# Predictions of a model fitted to DFT (not simulated directly)

CaTiSiO5 [C2/c], La on Ca's site, in the growth that favours it most / ML-r²SCAN with HSE06 band edges (remark: further charges may be stable) / E_form (E_F at midgap): -1.68 eV
single-layer α-In2Se3 (octahedral In down) in contact with NiSi2(110) / ML-r²SCAN+rVV10 / work of adhesion W_adh for rigid separation: 0.71 J/m²
CaYPt2Ga4 [Amm2, No. 38], (102) face / ML-DFT-r2SCAN / work function Φ: 3.62 eV
CsBiMnS3 [Cmcm] / ML-r²SCAN+rVV10 / formation energy from the elements: -0.97 eV atom⁻¹